Rough figures, taken from calculations and perturbed at random.

For a system consisting of N on O's site next to N on O's site in cubic Sc2O3 (Ia-3), the approximate HSE binding energy of the complex (positive = bound) for Fermi energy at mid-gap is about 0.68 eV.
Q: What is the approximate HSE binding energy of the complex (positive = bound) for Fermi energy at mid-gap for the calcium–vacancy complex (Ca(La)–V(O)) in rhombohedral LaAlO₃? A: about 0.3 eV.
Within approximate r²SCAN, the binding energy of the complex (positive = bound) for (Ga(Si)-Oᵢ) (q = +1) from Ga(Si) (q = 0) + Oᵢ (q = +1) for the gallium–oxygen complex (Ga(Si)–Oᵢ) in 4H-SiC comes to 0.9 eV.
Question: For P on Ge's site next to interstitial F in diamond-cubic Ge (Fd-3m), what is the binding energy of the complex (positive = bound) for Fermi energy at mid-gap in approximate HSE? Answer: 0.4 eV.
Our approximate HSE estimate of the binding energy of the complex (positive = bound) for (V(Hf)-V(O)) (q = -4) from V(Hf) (q = -4) + V(O) (q = 0) for a hafnium–oxygen divacancy (V(Hf)–V(O)) in HfZrO₄ (Pc, monoclinic, alloy with ordered site occupancy) (remark: v_Hf–v_O(-4) may not be converged; v_Hf can rearrange into a lower defect) is -0.1 eV.
Our approximate HSE estimate of the binding energy of the complex (positive = bound) for (O(C)-Sn(C)) (q = -2) from O(C) (q = -2) + Sn(C) (q = 0) for the oxygen–tin complex (O(C)–Sn(C)) in cubic diamond (C) is about 4.90 eV.
The approximate HSE result for the binding energy of the complex (positive = bound) for (Zn(In)-V(P)) (q = +2) from Zn(In) (q = -1) + V(P) (q = +3) of Zn on In's site next to a vacancy of P in zinc-blende InP (F-43m) is about 1.8 eV.
The binding energy of the complex (positive = bound) for (P(N)-Nᵢ) (q = 0) from P(N) (q = 0) + Nᵢ (q = 0) obtained with approximate HSE for the phosphorus–nitrogen complex (P(N)–Nᵢ) in hexagonal GaN is 0.2 eV.
Method: approximate HSE; property: binding energy of the complex (positive = bound) for (Sb(Ge)-V(Ge)) (q = +3) from Sb(Ge) (q = +1) + V(Ge) (q = 0) + 2 h⁺; structure: the antimony–vacancy complex (Sb(Ge)–V(Ge)) in rutile GeO₂ (P4₂/mnm, tetragonal) (remark: the host may rearrange around Sb_Ge–v_Ge(+3); a lower state of Sb_Ge–v_Ge(+3) may be missing; v_Ge(0) can rearrange into a lower defect; the host may rearrange around v_Ge(0); v_Ge can rearrange into a lower defect); value: about 1.5 eV.
The approximate r²SCAN data give the binding energy of the complex (positive = bound) for (Cl(O)-Y(Al)) (q = +1) from Cl(O) (q = +1) + Y(Al) (q = 0) for the chlorine–yttrium complex (Cl(O)–Y(Al)) in sapphire (Al₂O₃) as 0.28 eV.
